Surrogate-model predictions

surrogate r²SCAN run on 4H-SiC (No. 186), diffusion of the Bi_Si-Va_Si complex, singly negative finished: migration barrier = 4.46 eV
estimated HSE06 run on monoclinic ZrO2, Ti_Zr–Re_Zr center (remark: shallow levels aren't counted) finished: transition level above valence band (+2/+1) = 2.83 eV